| formula | symmetry | method | result |
|---|---|---|---|
| orthorhombic ZnFe₂IrPt₂ | Pnma, #62 | ML-r2SCAN meta-GGA | electron-phonon resistivity at 300 K 28.0 μΩ-cm |
| tetragonal SmYFe₂Si₂ (001) surface | P4/nmm, #129 | ML-r2SCAN meta-GGA | work function 2.52 eV |